Task: estimate the ML-r²SCAN result for Mn3Zr3S8 (R-3m).
Answer: formation energy with SOC -1.5 eV per atom

Task: estimate the ML-r²SCAN result for KOsF8 (potassium osmium fluoride) (P4/nmm, No. 129).
Answer: energy of cohesion 3.7 eV per atom